Compound; Symmetry; Functional; Result
Fm-3m ScN(100)/Pm-3m Sr₃BiN(110) heterointerface; -; ML-r2SCAN+rVV10 with HSE06 band edges; valence-band edge of ScN above that of Sr₃BiN -1.11 eV
AgCd₂InS₄(120) surface; Pmn2₁; ML-r2SCAN+rVV10; surface energy σ 0.50 J m-2